A fitted model's guesses for materials that may not exist (not calculations):

Crystal & Symmetry & Functional & Result \\
\hline
cubic SrTiO3(100) with an orthorhombic ZrGe2(010) overlayer & - & ML-r²SCAN+rVV10 & shortest nearest-neighbor distance across the interface 2.13 Å \\
C4H4GaF4N2NbO & Cmce & ML-r²SCAN+rVV10 shifted to the HSE06 gap & Abbe number 19.6 \\